{"compound": "monoclinic hafnium triselenide", "space_group": "P2_1/m, #11", "system": "As_Se center", "method": "ML-r2SCAN+rVV10 with HSE06 band edges", "remark": "further charges may be stable", "acceptor ionization energy (0/-) [eV]": 0.49}
{"compound": "In2AsP", "space_group": "R3m", "system": "Sr on In's site", "method": "ML-HSE06 hybrid DFT", "remark": "further charges may be stable", "acceptor ionization energy (0/-) [eV]": 0.06}
{"compound": "tetragonal magnesium germanium arsenide", "space_group": "I-42d, #122", "system": "Ge_As center", "method": "ML-r2SCAN+rVV10 with HSE06 band edges", "remark": "further charges may be stable", "acceptor ionization energy (0/-) [eV]": 0.63}
{"compound": "tetragonal Ag2CuSbS4", "space_group": "I-42m, #121", "system": "Cl_S center", "method": "ML-r2SCAN with HSE06 band edges", "remark": "further charges may be stable", "acceptor ionization energy (0/-) [eV]": 0.51}
{"compound": "tetragonal magnesium germanium nitride", "space_group": "I-42d, #122", "system": "Li_Mg center", "method": "ML-r2SCAN with HSE06 band edges", "remark": "further charges may be stable", "acceptor ionization energy (0/-) [eV]": 1.04}
{"compound": "monoclinic HgCd2Te2Se", "space_group": "Cm, #8", "system": "Vac_Hg center", "method": "ML-HSE06 hybrid DFT", "remark": "further charges may be stable", "acceptor ionization energy (0/-) [eV]": 0.24}
{"compound": "CuSCN", "space_group": "R3m", "system": "Si on N's site", "method": "ML-r2SCAN with HSE06 band edges", "remark": "further charges may be stable", "acceptor ionization energy (0/-) [eV]": 1.42}
{"compound": "P12H12Br2CdN2O2", "space_group": "P-1", "system": "Sr on O's site", "method": "ML-HSE06 hybrid DFT", "remark": "further charges may be stable", "acceptor ionization energy (0/-) [eV]": 2.56}
{"compound": "monoclinic magnesium tungstate", "space_group": "P2/c, #13", "system": "N_O center", "method": "ML-r2SCAN with HSE06 band edges", "remark": "further charges may be stable", "acceptor ionization energy (0/-) [eV]": 2.15}
{"compound": "tetragonal CsAcW2O7", "space_group": "P4/mmm, #123", "system": "Vac_Ac center", "method": "ML-r2SCAN with HSE06 band edges", "remark": "further charges may be stable", "acceptor ionization energy (0/-) [eV]": 0.46}
{"compound": "rhombohedral CdZnSeS", "space_group": "R3m, #160", "system": "S_i center", "method": "ML-HSE06 hybrid DFT", "remark": "further charges may be stable", "acceptor ionization energy (0/-) [eV]": 1.80}
{"compound": "monoclinic iridium diphosphide", "space_group": "P2_1/c, #14", "system": "Fe_P center", "method": "ML-HSE06 hybrid DFT", "remark": "further charges may be stable", "acceptor ionization energy (0/-) [eV]": 0.53}
{"compound": "orthorhombic AgGaSeS", "space_group": "I2_12_12_1, #24", "system": "Ga_S center", "method": "ML-HSE06 hybrid DFT", "remark": "further charges may be stable", "acceptor ionization energy (0/-) [eV]": 1.43}
{"compound": "monoclinic GeSiS3", "space_group": "P2_1/c, #14", "system": "Al_Si center", "method": "ML-r2SCAN+rVV10 with HSE06 band edges", "remark": "further charges may be stable", "acceptor ionization energy (0/-) [eV]": 0.56}
{"compound": "hexagonal lithium scandate", "space_group": "P6_3/mmc, #194", "system": "Vac_O center", "method": "ML-DD-RSH-CAM", "remark": "further charges may be stable", "acceptor ionization energy (0/-) [eV]": 6.50}
{"compound": "Cd4Al6PoO12", "space_group": "Fmm2", "system": "Al vacancy", "method": "ML-HSE06 hybrid DFT", "remark": "further charges may be stable", "acceptor ionization energy (0/-) [eV]": 1.25}
{"compound": "orthorhombic lithium orthothioborate", "space_group": "Pnma, #62", "system": "Br_S center", "method": "ML-r2SCAN with HSE06 band edges", "remark": "further charges may be stable", "acceptor ionization energy (0/-) [eV]": 3.30}
{"compound": "triclinic hafnium titanate", "space_group": "P-1, #2", "system": "Al_Hf center", "method": "ML-DD-RSH-CAM", "remark": "further charges may be stable", "acceptor ionization energy (0/-) [eV]": 1.83}
{"compound": "Ca4As2Se", "space_group": "Fd-3m", "system": "Ca vacancy", "method": "ML-HSE06 hybrid DFT", "remark": "further charges may be stable", "acceptor ionization energy (0/-) [eV]": 0.73}
{"compound": "cubic barium zirconate", "space_group": "Pm-3m, #221", "system": "Zr-site vanadium", "method": "ML-HSE06 hybrid DFT", "remark": "further charges may be stable", "acceptor ionization energy (0/-) [eV]": 2.64}
{"compound": "AgInS2", "space_group": "I-42d", "system": "N on S's site", "method": "ML-HSE06 hybrid DFT", "remark": "further charges may be stable", "acceptor ionization energy (0/-) [eV]": 0.62}
{"compound": "tetragonal MgSb2O4", "space_group": "P4_2/mbc, #135", "system": "Mg_Sb center", "method": "ML-r2SCAN with HSE06 band edges", "remark": "further charges may be stable", "acceptor ionization energy (0/-) [eV]": 1.06}
{"compound": "MgS", "space_group": "F-43m", "system": "N on S's site", "method": "ML-HSE06 hybrid DFT", "remark": "further charges may be stable", "acceptor ionization energy (0/-) [eV]": 1.34}
{"compound": "rhombohedral Nd4Si3S12", "space_group": "R3c, #161", "system": "Nd_S center", "method": "ML-r2SCAN+rVV10 with HSE06 band edges", "remark": "further charges may be stable; 4f levels left out", "acceptor ionization energy (0/-) [eV]": 2.66}
{"compound": "rhombohedral double perovskite Ba2BiSbO6", "system": "K_Ba center", "method": "ML-r2SCAN with HSE06 band edges", "remark": "further charges may be stable", "acceptor ionization energy (0/-) [eV]": 0.11}
{"compound": "monoclinic AgAuO2", "space_group": "P2_1/c, #14", "system": "C_O center", "method": "ML-r2SCAN with HSE06 band edges", "remark": "further charges may be stable", "acceptor ionization energy (0/-) [eV]": 1.33}
{"compound": "orthorhombic calcium scandate", "space_group": "Pnma, #62", "system": "C_O center", "method": "ML-r2SCAN with HSE06 band edges", "remark": "further charges may be stable", "acceptor ionization energy (0/-) [eV]": 2.86}
{"compound": "rhombohedral CdSnF6", "space_group": "R-3, #148", "system": "In_Sn center", "method": "ML-DD-RSH-CAM", "remark": "further charges may be stable", "acceptor ionization energy (0/-) [eV]": 4.45}
{"compound": "tetragonal palladium sulfide", "space_group": "P4_2/m, #84", "system": "N_S center", "method": "ML-HSE06 hybrid DFT", "remark": "further charges may be stable", "acceptor ionization energy (0/-) [eV]": 0.67}
{"compound": "monoclinic La2Ti2SiO9", "space_group": "C2/m, #12", "system": "Mg_La center", "method": "ML-DD-RSH-CAM", "remark": "further charges may be stable", "acceptor ionization energy (0/-) [eV]": 1.87}
{"compound": "monoclinic Sr2NbN3", "space_group": "C2/c, #15", "system": "Li_Sr center", "method": "ML-r2SCAN with HSE06 band edges", "remark": "further charges may be stable", "acceptor ionization energy (0/-) [eV]": 0.46}
{"compound": "monoclinic SiSeS", "space_group": "C2/m, #12", "system": "Ta_Si center", "method": "ML-HSE06 hybrid DFT", "remark": "further charges may be stable", "acceptor ionization energy (0/-) [eV]": 2.63}